Approximate values from a learned model for materials that may not exist.

ML-r²SCAN+rVV10 predicts that amorphous Sc58La34In8 oxide (remark: a learned potential made the glass) has a Young's modulus of 109 GPa.

ML-r²SCAN+rVV10 gives Ti5Se4(110)/TiAl3(001) (remark: this method failed a lab check) a work of separation of 1.7 J/m^2.

an ML model of the study of adsorption in HSE06+D4 (starting from r²SCAN's structures) gives the (201) MgSb3As surface (P4/nmm, No. 129) a S adsorption energy (HSE06+D4) of -0.7 eV.

ML-DFT (r2SCAN) predicts that Ca5N (C2/c, No. 15) has a ΔHf of -0.4 eV per atom.